Surrogate-model predictions for possibly hypothetical materials (not simulated directly)

Within ML-r2SCAN+rVV10, BaMnP2S8 in P-3, trigonal is found to have a shear modulus of 27 GPa. amorphous Ta27.1La4.8O54.5N13.6 was studied in an ML model of a learned potential, where its density equals 6.1 g/cm³. Within ML-RPBE, a (0001)-oriented BiAlZn2Te3 surface in P3m1, trigonal is found to have an adsorption energy of O by RPBE of 0.6 eV. Within ML-r2SCAN+rVV10 with HSE06 band edges, the rhombohedral barium titanate (11-20)/monoclinic lanthanum disilicate (001) interface is found to have a valence offset (film less substrate) of 0.4 eV. Co3S8 in P6_3/mcm, hexagonal was studied in ML-DFT-r2SCAN, where its resistivity at 300 K equals 80 μΩ cm. Zn7CdAg16O16 in P1 was studied in ML-DFT-r2SCAN, where its formation energy equals -0.7 eV/atom. Within ML-DFT-r2SCAN, W3Ba on amorphous alumina, with 2 interfacial O atoms per nm² (remark: a learned potential made the glass; this method failed a lab check) is found to have an effective work function of 3.2 eV. Fm-3m RbH(100) on Pnma ZrPtGe(100) was studied in ML-r2SCAN+rVV10 (remark: this method failed a lab check), where its work of separation equals 1.6 J/m².